Output of a DFT surrogate for possibly hypothetical materials.

SrCaBe4N4 (P-3m1), (10-16) surface; ML-r²SCAN; ionization potential: 2.59 eV